* gadolinium arsenide (Gd2As) (P3m1): ML-r2SCAN+rVV10 estimated band gap 0.00 eV
* La-Mg-Ag compound La4MgAg (P4/mmm): ML-r2SCAN estimated band gap 0.00 eV
* Sc-Au-Ru compound Sc4Au3Ru (P4/mmm): ML-r2SCAN estimated band gap 0.00 eV
* KTlFeCoSb2F12 (P-1): ML-r2SCAN+U estimated band gap 3.01 eV
* cadmium platinum sulfide (CdPtS2) (Pnnm): ML-r2SCAN+rVV10 estimated band gap 0.73 eV
* CaSnPo2 (R3): ML-r2SCAN estimated band gap 0.95 eV
* Cs3NpI6 (P21/c): ML-r2SCAN+rVV10 estimated band gap 2.08 eV
* strontium zinc cobalt fluoride (SrZnCo2F8) (P-1): ML-r2SCAN+U estimated band gap 3.86 eV
* Ta-Zr-Rh compound TaZr2Rh2 (C2/c): ML-r2SCAN estimated band gap 0.00 eV
* calcium beryllium telluride (Ca3Be4Te7) (C2): ML-r2SCAN estimated band gap 2.08 eV
* Li8NiMo3O12 (P2): ML-r2SCAN+rVV10 estimated band gap 0.46 eV
* Ca-Ag-Zn compound CaAg2Zn9 (I4_1/amd): ML-r2SCAN estimated band gap 0.00 eV